Properties predicted by machine learning for real and hypothetical materials (not calculations)

[ML-r2SCAN+rVV10] BaCa2Mn6Sb6 in P-3m1, no. 164, T = 300 K: lattice thermal conductivity κ_pure of isotopically pure material = 3.3 W/(m K)
[ML-r2SCAN+U] MgRh2O4 in Pc, no. 7, T = 300 K: lattice thermal conductivity κ_pure of isotopically pure material = 26.6 W/(m K)
[ML-r2SCAN] KNaRu2O6 in P4/mmm, no. 123, T = 300 K: lattice thermal conductivity κ_pure of isotopically pure material = 8.7 W/(m K)
[ML-r2SCAN+U] CuMgCoF6 in C2/c, at 300 K: lattice thermal conductivity κ_pure of isotopically pure material = 3.5 W/(m K)
[ML-r2SCAN+D4] AlGeTe3 in P-31m: average lattice thermal conductivity κ_L at 300 K without isotope scattering (Boltzmann transport equation, r2SCAN) = 3.8 W/(m K)
[ML-r2SCAN] Na2Tl2SnPbO8 in Imma: average lattice thermal conductivity κ_L at 300 K without isotope scattering (Boltzmann transport equation, r2SCAN) = 3.7 W/(m K)
[ML-r2SCAN] GeYSbO6 in P312, no. 149: average lattice thermal conductivity κ_L at 300 K without isotope scattering (Boltzmann transport equation, r2SCAN) = 13.2 W/(m K)
[ML-r2SCAN] Ca2SeO in R-3m, no. 166: average lattice thermal conductivity κ_L at 300 K without isotope scattering (Boltzmann transport equation, r2SCAN) = 6.9 W/(m K)
[ML-r2SCAN] Sr2ScAsO6 in P2_1/c, no. 14, T = 300 K: lattice thermal conductivity κ_pure of isotopically pure material = 4.1 W/(m K)
[ML-r2SCAN+rVV10] Mn2HgSnTe4 in P4/mcc, no. 124: average lattice thermal conductivity κ_L at 300 K without isotope scattering (Boltzmann transport equation, r2SCAN) = 0.61 W/(m K)
[ML-r2SCAN] KRbYb2O4 in P-4m2, no. 115, T = 300 K: lattice thermal conductivity κ_pure of isotopically pure material = 6.3 W/(m K)
[ML-r2SCAN+rVV10] Cd4SeS3 in I-42m: average lattice thermal conductivity κ_L at 300 K without isotope scattering (Boltzmann transport equation, r2SCAN) = 7.5 W/(m K)
[ML-r2SCAN] MgBe6Hg3Se10 in R3, no. 146, temperature: 300: average lattice thermal conductivity κ_L at 300 K without isotope scattering (Boltzmann transport equation, r2SCAN) = 2.29 W/(m K)
[ML-r2SCAN+rVV10] Ni4B9N9Br8 in P3m1, no. 156, temperature: 300: average lattice thermal conductivity κ_L at 300 K without isotope scattering (Boltzmann transport equation, r2SCAN) = 20.2 W/(m K)
[ML-r2SCAN] Li2GaBO4 in P-3m1, no. 164: average lattice thermal conductivity κ_L at 300 K without isotope scattering (Boltzmann transport equation, r2SCAN) = 15.2 W/(m K)
[ML-r2SCAN] Mg3SrO4 in R-3m, at 300 K: lattice thermal conductivity κ_pure of isotopically pure material = 6.2 W/(m K)